Estimates, from a fitted model

For each compound: ML-estimated atomic volume Ω [Å³]; ML-estimated thermal conductivity [W/(m K)]
CdLa10C4Se2N6Te: 21.6 1.9
cesium magnesium fluoride: 16.58 2.3
Eu0.95Ba0.05O: 17.35 2.2
Sm3TaO7: 13.94 1.2
Nb2BO2: 11.13 22
GdP2H4NS7 (#14): 18.51 1.3
La0.41Ga1.59O3: 12.70 3.4
YGe2Pd: 18.85 13
LiCdSb: 24.1 3.1
FeP3H2O10: 11.51 3.7
K4Si0.12HgSe2.88O: 30.3 0.55
Mn2Fe3Ge3O12: 11.15 4.6
Rb3SbTe3: 43.8 0.59
Er0.85Ce0.15: 31.1 8
Er2B5Os3 (C2): 12.50 15
As2Ir3O11: 11.46 13